Neural-network predictions for materials that may not exist (not simulated directly):

1. Sc3IrO6 (space group R-3), interstitial Co: an ML model of the study of a defect (r2SCAN, against HSE06's band edges) (remark: further charges may be stable) defect formation energy (DFE) with E_F at the center of the band gap, under defect-favoring growth conditions 3.8 eV
2. Co₂Mg₁₁ (space group I4̄3m, no. 217), neutral vacant Mg site, magnesium chemical potential at its upper limit: ML-r²SCAN formation enthalpy 0.8 eV
3. C₁₃H₁₁Cl₃O₂ (space group P1̄, no. 2): ML-r2SCAN+rVV10 predicted energy band gap 3.3 eV
4. BaVF₆ (space group P1̄, no. 2): ML-r2SCAN+U effective hole mass 22 m_e
5. RuO₂/GaAs(100) metal-semiconductor junction: ML-r²SCAN interfacial energy -1.5 J/m^2
6. calcium chloride (space group P3̄m1, no. 164), for T = 300 K: ML-r2SCAN+rVV10 κ_lat without phonon-isotope scattering 5 W m⁻¹ K⁻¹
7. MgCuTe (space group F-43m): ML-r2SCAN+rVV10 shear modulus μ 19 GPa
8. TiGa₃/Cd₂SeTe(110) metal-semiconductor junction: ML-r2SCAN with HSE06 band edges (remark: this method failed a lab check) electron injection barrier -0.1 eV
9. W₀.₅₄Ta₀.₄₆Ox glass: ML-r2SCAN+rVV10 (remark: a learned potential made the glass) per-atom formation energy -2.6 eV/atom
10. TaC/ZnSe(110) metal-semiconductor junction: ML-r²SCAN interfacial energy 1.0 J/m^2
11. Si₀.₅₄Y₀.₃₅Mg₀.₁₁Ox glass: an ML model of a learned potential density (d) 3.5 g/cm³
12. Ga₀.₈₇₅In₀.₁₂₅Sb–GaSb heterointerface (substrate: InAs₀.₈₁₂₅Sb₀.₁₈₇₅(001)): ML-HSE06 + spin-orbit coupling (remark: this method failed a lab check) conduction band offset ΔE_c (positive if lower in In₀.₁₂₅Ga₀.₈₇₅Sb) 0.1 eV
13. Dy₃Ag₂C (space group P6₃/mmc, no. 194): ML-r²SCAN enthalpy of formation -0.3 eV/atom
14. MgAgAl₄ (space group P2/m, no. 10): ML-r²SCAN predicted energy band gap 0.0 eV
15. Ba₂Pd₆SbSi (space group C2/m, no. 12): ML-r²SCAN plasma frequency 2.9 eV
16. GaAg4Al3 (space group C2/m): ML-r²SCAN predicted energy band gap 0.0 eV